Within ML-DFT (r2SCAN), CaGe on AlGaN2(10-10) is found to have an interface energy E_int of 1.05 J/m^2.
Within ML-DFT (r2SCAN), La2Ir4Ga3Ge in P-4m2 is found to have a plasma frequency of 3.71 eV.
Within ML-r²SCAN+rVV10, Sc₂Co₄Si₄TeMo₂Pd in No. 11 is found to have a bulk elastic modulus of 160 GPa.
Within ML-r²SCAN+rVV10, Cd₃BeTe₄ in No. 8 (temperature: 300 K) is found to have a lattice thermal conductivity κ_l in the absence of isotopic disorder of 3.8 W/(m K).
Ba3Tl4Ni3Se8 in P21 was studied in ML-DFT (r2SCAN), where its CBM effective mass equals 2.8 m_e.
Within ML-r²SCAN+rVV10 with HSE06 band edges, Pnma NiGe(101) on top of C2/c ZrMo₂O₈(201̄) (remark: this method failed a lab check) is found to have an n-type Schottky barrier of 0.52 eV.
V₄Si₃Ni₅As₃ in No. 123 was studied in ML-hybrid DFT (HSE06), where its estimated VBM–CBM gap equals 0.00 eV.
a-B-Ca-Al-O (cation ratio B:Ca:Al = 52:25:23) was studied in ML-r²SCAN+rVV10 (remark: a learned potential made the glass), where its formation energy per atom equals -2.94 eV atom⁻¹.